Estimated by a model fitted to DFT

1. C (Fd-3m), Ga atom at an interstitial site carrying total charge +3, diamond-cubic: ML-predicted HSE06 migration barrier 2.16 eV
2. zinc-blende GaAs, diffusing Al interstitials carrying total charge -1: estimated r2SCAN migration barrier 1.11 eV
3. alpha-quartz SiO2, single F atom replacing O adjacent to one Sc atom in place of a host Si atom: estimated HSE06 (remark: shallow levels aren't counted) ε(+1/0) − E_V 0.47 eV
4. baddeleyite-type HfO2, complex of tantalum on the hafnium site and substitutional tellurium on the oxygen sublattice: ML-estimated HSE06 (remark: shallow levels aren't counted) energy of the +1/0 transition above the valence band top 4.38 eV
5. ZnSe, interstitial Br in the +1 charge state, zinc-blende: ML-estimated r2SCAN rate-limiting migration barrier 0.68 eV
6. Al2O3 (R-3c), Pt(i) in charge state +1, corundum: surrogate r2SCAN migration barrier 1.81 eV
7. β-Si3N4, one Li atom in place of a host Si atom immediately neighbouring a single Sn atom replacing Si: ML-estimated HSE06 neutral complex dissociation energy 0.42 eV
8. wurtzite ZnO (P63mc), silver in place of one zinc atom next to a missing zinc atom: ML-estimated HSE06 (remark: shallow levels aren't counted) energy of the +1/0 transition above the valence band top 0.39 eV
9. hafnon, HfSiO4, single Na atom replacing Hf and the P-on-Hf substitution side by side: surrogate HSE06 (remark: shallow levels aren't counted) transition level above valence band (+2/+1) 0.14 eV
10. cubic BN, Li_i-Ni_i complex: ML-HSE06 energy gain upon Li_i(+1) + Ni_i(+1) → Li_i–Ni_i(+2) -0.48 eV
11. Si (Fd-3m), migration of interstitial Lu, diamond-cubic, charge +3: ML-predicted r2SCAN migration barrier 1.44 eV
12. zinc-blende ZnTe, diffusing Si interstitials carrying total charge +4: estimated HSE06 migration barrier 1.42 eV
13. 4H-SiC (P63mc), B on Si's site next to Ru on C's site: ML-HSE06 (remark: shallow levels aren't counted) position of the +2/+1 level above the VBM 1.19 eV
14. 2H-WSe2 (P63/mmc), Sb-on-W substitution as a nearest neighbour of a single Ga atom replacing W: ML-HSE06 binding energy (attraction positive) for Ga_W(-2) + Sb_W(-1) → Ga_W–Sb_W(-3) -0.74 eV
15. wurtzite GaN, P replacing a Ga atom paired with a F_i interstitial: estimated HSE06 (remark: shallow levels aren't counted) thermodynamic charge transition level (+1/-1) from the valence band 3.17 eV
16. CdTe (F-43m), vacancy-mediated Be diffusion, zinc-blende, on Cd's site, paired with a vacancy of Cd, charge -2: estimated r2SCAN energy barrier for diffusion (excluding formation) 1.56 eV
17. HfZrO4 (Pc), Cd replacing a Hf atom paired with La at a Zr site, an ordered alloy: ML-predicted HSE06 binding energy with pair and constituents neutral 0.85 eV
18. ZrO2 (P21/c), migration of interstitial nitrogen, monoclinic, charge +1: surrogate HSE06 migration barrier 2.55 eV
19. sinoite (Si2N2O), vacant N site with an interstitial Na atom as its nearest neighbour: ML-estimated HSE06 binding energy (positive if they attract) (Fermi level at the valence band's top) -1.13 eV
20. zinc-blende GaSb, complex of a Cl_Sb substitution and Ga replacing a Sb atom: estimated HSE06 energy lowering upon pairing, Cl_Sb(+2) + Ga_Sb(-2) → Cl_Sb–Ga_Sb(0) 0.94 eV
21. bixbyite Y2O3, first-neighbour pair formed by Al at a site normally held by Y and I substituting for O: surrogate HSE06 binding energy (positive if they attract) (Al_Y(0) + I_O(+1) → Al_Y–I_O(+1)) 1.38 eV
22. rutile TiO2, nearest-neighbour configuration of F substituting for O and an interstitial Mn atom: ML-predicted HSE06 association energy for F_O(+1) + Mn_i(+1) → F_O–Mn_i(+2) 0.01 eV
23. 2H-MoS2, O at an interstitial site and Ti at a site normally held by Mo side by side: ML-predicted HSE06 (remark: shallow levels aren't counted) ε(0/-1) above the valence band maximum 0.34 eV
24. cuprite Cu2O, interstitially diffusing Sn, q = +2: surrogate r2SCAN activation energy for migration 0.72 eV
25. rhombohedral LaAlO3 (R-3c), complex of nitrogen at an oxygen site and zirconium in place of one lanthanum atom: surrogate HSE06 (remark: shallow levels aren't counted) energy of the +1/0 transition above the valence band top 1.69 eV
26. bixbyite In2O3, P_O-O_i pair: ML-HSE06 (remark: shallow levels aren't counted) thermodynamic +5/+3 level above the valence band 0.95 eV
27. litharge-type SnO, Ag occupying one Sn site in the first coordination shell of the Mn_Sn substitutional defect: ML-HSE06 (remark: shallow levels aren't counted) E(0/-1) − E_VBM 0.47 eV
28. diamond-cubic Ge (Fd-3m), In on Ge's site next to Te on Ge's site: surrogate HSE06 binding energy (positive if they attract) (Fermi level at the conduction band's bottom) 0.89 eV
29. wurtzite AlN, Fe atom at an interstitial site beside an In atom occupying an Al site: ML-estimated HSE06 fixed-charge binding energy for In_Al(0) + Fe_i(+3) → In_Al–Fe_i(+3) 0.01 eV
30. zinc-blende GaP, Na at a Ga site beside substitutional Be on the Ga sublattice: ML-HSE06 binding energy of the neutral pair 0.61 eV
31. Ga2O3 (C2/m), La hopping via vacancies, β-phase, on Ga's site, paired with a vacancy of Ga, charge -3: ML-estimated HSE06 kinetic barrier to long-range diffusion 2.4 eV
32. zinc-blende ZnS, single Cu interstitial in the first coordination shell of Ag on the Zn sublattice: ML-estimated HSE06 reaction energy gain for Ag_Zn(0) + Cu_i(+1) → Ag_Zn–Cu_i(+1) 0.87 eV